Output of a DFT surrogate for possibly hypothetical materials (not calculations).

## AcSbO4 [P2/c], temperature: 300
ML-DFT-r2SCAN results
isotopically pure average lattice thermal conductivity at room temperature (r2SCAN, BTE): 6 W/m-K

## MgHgO2 [R-3m]
ML-DFT-r2SCAN results
isotopically pure average lattice thermal conductivity at room temperature (r2SCAN, BTE): 23 W/m-K

## BaCd2Hf2O7 [I4/mmm], calculated at 300 K
ML-DFT-r2SCAN results
lattice thermal conductivity κ_pure of isotopically pure material: 3.0 W/m-K

## Mg4SnGe [R-3m], at 300 K
ML-DFT-r2SCAN results
lattice thermal conductivity κ_pure of isotopically pure material: 6 W/m-K

## BaInPTe [P3m1], at 300 K
ML-DFT-r2SCAN results
lattice thermal conductivity κ_pure of isotopically pure material: 2.1 W/m-K

## WMo2Se2S4 [P3m1], at 300 K
ML-r2SCAN+rVV10 results
lattice thermal conductivity κ_pure of isotopically pure material: 76 W/m-K

## Rb2Be3Se4 [Ibam], temperature: 300
ML-DFT-r2SCAN results
isotopically pure average lattice thermal conductivity at room temperature (r2SCAN, BTE): 2.2 W/m-K

## SnAl4Sb4S [Cm], temperature: 300
ML-DFT-r2SCAN results
isotopically pure average lattice thermal conductivity at room temperature (r2SCAN, BTE): 10 W/m-K

## Li2ZnGeTe2S2 [Pbcm], at 300 K
ML-DFT-r2SCAN results
lattice thermal conductivity κ_pure of isotopically pure material: 4 W/m-K

## B2Ti3 [Cmc21], temperature: 300
ML-DFT-r2SCAN results
isotopically pure average lattice thermal conductivity at room temperature (r2SCAN, BTE): 51 W/m-K

## K3Mo3Cl14 [P21], calculated at 300 K
ML-r2SCAN+U+rVV10 results
lattice thermal conductivity κ_pure of isotopically pure material: 0.4 W/m-K

## TiV13W2O23 [Cmmm], calculated at 300 K
ML-r2SCAN+U results
lattice thermal conductivity κ_pure of isotopically pure material: 16 W/m-K

## ZnGa2GeAs4 [I-42m]
ML-r2SCAN+rVV10 results
isotopically pure average lattice thermal conductivity at room temperature (r2SCAN, BTE): 27 W/m-K

## BiGaO3 [R3c]
ML-r2SCAN+rVV10 results
isotopically pure average lattice thermal conductivity at room temperature (r2SCAN, BTE): 4 W/m-K

## BaSc2S4 [Pnma], calculated at 300 K
ML-r2SCAN+rVV10 results
lattice thermal conductivity κ_pure of isotopically pure material: 4 W/m-K

## Sr3AlWN5 [P21/c], calculated at 300 K
ML-DFT-r2SCAN results
lattice thermal conductivity κ_pure of isotopically pure material: 2.4 W/m-K

## Ba7Cd4Se7S4 [P21/c], at 300 K
ML-r2SCAN+rVV10 results
lattice thermal conductivity κ_pure of isotopically pure material: 1.0 W/m-K

## Nd3SbO7 [Cmcm], at 300 K
ML-DFT-r2SCAN results
lattice thermal conductivity κ_pure of isotopically pure material: 2.4 W/m-K

## Ca2In2S5 [Pbca]
ML-DFT-r2SCAN results
isotopically pure average lattice thermal conductivity at room temperature (r2SCAN, BTE): 1.1 W/m-K

## Ag3V5O14 [P-1], temperature: 300
ML-r2SCAN+rVV10 results
isotopically pure average lattice thermal conductivity at room temperature (r2SCAN, BTE): 1.2 W/m-K

## La3In5O12 [Ia-3d]
ML-DFT-r2SCAN results
isotopically pure average lattice thermal conductivity at room temperature (r2SCAN, BTE): 4 W/m-K

## Cs5CI2NCl2 [P2/m]
ML-DFT-r2SCAN results
isotopically pure average lattice thermal conductivity at room temperature (r2SCAN, BTE): 0.4 W/m-K

## Mg3P2 [R-3c]
ML-DFT-r2SCAN results
isotopically pure average lattice thermal conductivity at room temperature (r2SCAN, BTE): 6 W/m-K

## CaGeV2O8 [C2/c], calculated at 300 K
ML-DFT-r2SCAN results
lattice thermal conductivity κ_pure of isotopically pure material: 4 W/m-K